Pmc21 AlInN2(100) [wurtzite (11-20)] on I4/m Ba2CaWO6(112)
functional: ML-r2SCAN+rVV10 with HSE06 band edges
barrier height for holes going from the film to the substrate: 1.69 eV

a-Hf0.96Ti0.04Ox
functional: ML-r2SCAN+rVV10
remark: a learned potential made the glass
mass density: 9.34 g/cc

Cs2LiAlF6 (space group Fm-3m)
functional: ML-r²SCAN
electron band mass: 0.53 m0

Hf3GeO8 (space group I-42m), N at the O position (N_{O})
functional: an ML model of the study of a defect (r2SCAN, against HSE06's band edges)
remark: further charges may be stable
defect formation energy at mid-gap under the most favorable growth conditions: 1.78 eV

a-Si0.68Mg0.23Y0.09O1.72
functional: ML-r²SCAN
remark: a learned potential made the glass
predicted gap with tail states: 4.55 eV

amorphous Ti89As11 oxide
functional: ML-r2SCAN+rVV10
remark: a learned potential made the glass
E: 111 GPa

aluminum antimonide/Al0.5625In0.4375As heterojunction on GaAs(001)
functional: ML-HSE06+SOC
remark: this method failed a lab check
barrier height for holes going from the first layer to the second layer: 0.90 eV

amorphous SiO2/HfO2 with an oxide layer of 75% Ti and 25% C
functional: ML-r²SCAN
remark: a learned potential made the glass; this method failed a lab check; the HfO2 is largely crystalline
Vth change: -0.165 V

YAlTeO6(10-12) surface (space group P-31c)
functional: ML-r2SCAN+rVV10
VBM depth below vacuum: 6.66 eV

amorphous La44Hf30Zr26 oxynitride with 24% N
functional: ML-r²SCAN
remark: a learned potential made the glass
static relative permittivity: 24.7

RbCrO3F (space group P1)
functional: ML-HSE06, on the structure from r2SCAN
high-frequency dielectric constant (HSE06): 2.43

DyCr2Si2 (space group I4/mmm)
functional: ML-r²SCAN
intrinsic resistivity at 300 K: 32.3 μΩ cm

ZrU7P14Ir2Ru16(10-13) surface (space group P-3m1)
functional: ML-r²SCAN
surface energy: 1.81 J/m2

Mo-terminated dimolybdenum boride (001)–gold(001) interface
functional: ML-r2SCAN+rVV10
remark: this method failed a lab check
ideal work of separation (W_sep): 3.93 J/m2

dinickel boride (101)–chromium(110) interface
functional: ML-r2SCAN+rVV10
remark: this method failed a lab check
ideal work of separation (W_sep): 4.54 J/m2

Tl2SnSiS4 (space group I-42m)
functional: an ML model of an optimally tuned hybrid with spin-orbit coupling
predicted bandgap: 1.70 eV

TaMo2Zn6 (space group C222)
functional: ML-r²SCAN
enthalpy of formation: -0.04 eV per atom

BaFe4S7 (space group Pmn21)
functional: ML-r²SCAN
shear modulus G: 16.6 GPa

amorphous silicon titanium oxynitride (Ti/(Si+Ti) = 0.2, N/(N+O) = 0.18)
functional: ML-r2SCAN+rVV10
remark: a learned potential made the glass
ΔE_form: -2.61 eV per atom

KNa2POS3 (space group Cm), H in an interstitial position (H_{i})
functional: ML-DD-RSH-CAM
remark: further charges may be stable
trap level Et − Ev (0/-1): 3.64 eV

P21/m ZrS3(001) on P63/mmc WSe2(0001)
functional: ML-r2SCAN+rVV10 with HSE06 band edges
barrier height for holes going from the film to the substrate: -1.58 eV

a-S0.55Ge0.25Te0.16Si0.04
functional: ML-r2SCAN with HSE06's shift
remark: a learned potential made the glass; this method failed a lab check
predicted optical gap E_opt from Tauc extrapolation: 1.49 eV

rhodium(111)–1L molybdenum diselenide interface
functional: ML-r2SCAN+rVV10 with HSE06 band edges
remark: this method failed a lab check
barrier height ΦBn: 0.92 eV

Ba0.6Ti0.4O1.4 on a gallium antimonide substrate
functional: ML-r2SCAN with hybrid band edges
remark: a learned potential made the glass; this method failed a lab check
barrier height for electrons going from the semiconductor to the insulator: 2.18 eV